At the ML-r2SCAN+rVV10 level, rhombohedral RbHoS2(10-14) grown on cubic TiC(100) shows a shortest distance across of 2.51 Å.
At the ML-r2SCAN+rVV10 level, hexagonal NbAu2(10-11) grown on orthorhombic Sr2PdO3(001) shows a shortest distance across of 1.93 Å.
According to ML-r2SCAN+rVV10, tetragonal Nb4O5(100) grown on SnSe(010) [Cmcm] has a shortest distance across of 2.39 Å.
According to ML-r2SCAN+rVV10, orthorhombic PdS2(001) grown on trigonal Se(10-10) has a shortest distance across of 3.14 Å.